## Ga0.8125Al0.1875Sb/Ge heterojunction on a (001) InP substrate
ML-HSE06 + SOC results
remark: this method failed a lab check
conduction band lineup (Ge measured from Al0.1875Ga0.8125Sb): -0.6 eV

## monoclinic LaNi12Si21Zn2 (Cc, No. 9), (0 1 0) slab
ML-RPBE results
DFT-RPBE adsorption energy E_ads of H: -0.3 eV

## amorphous Si51Y49 oxide
an ML model of a learned potential results
volumetric mass density: 3.8 g/cm³

## Na4NdSm3O8 (Cm), (111) surface, from the bulk band edges
ML-HSE06 results
remark: 4f levels left out
VBM depth below vacuum: 5.3 eV

## orthorhombic HfTaFeCoAs2 (Pmn21, No. 31), vacancy on the Ta sublattice
ML-r²SCAN with HSE06 band edges results
remark: further charges may be stable
(+/0) defect level above the top of the valence band: 0.7 eV

## amorphous LuYS (atomic ratio Lu:Y:S = 32:5:63)
ML-r²SCAN with HSE06's shift results
remark: a learned potential made the glass; this method failed a lab check
predicted Tauc band gap: 3.2 eV

## amorphous S69Ta20Ti11 oxynitride with 25% N
ML-r²SCAN results
remark: a learned potential made the glass
predicted E_gap (incl. tail states): 2.1 eV

## WB2/6H-SiC(000-1) metal-semiconductor junction
ML-r²SCAN results
interface energy: 1.4 J/m^2

## trigonal BaNiIrS6 (P312, No. 149)
ML-r²SCAN+U results
effective mass of electrons: 3 m_e

## trigonal YMoSnC (P3m1, No. 156)
ML-r²SCAN results
E_f: -0.4 eV per atom

## tetragonal Nd2AuO2 (I4/mmm, No. 139), (1 0 5) slab
ML-PBEsol results
surface formation energy: 0.8 J/m^2

## amorphous Hf–La–Al–O (19.2 at.% Hf, 13.7 at.% La, 3.3 at.% Al and 63.8 at.% O)
ML-r²SCAN+rVV10 results
remark: a learned potential made the glass
E-modulus: 112 GPa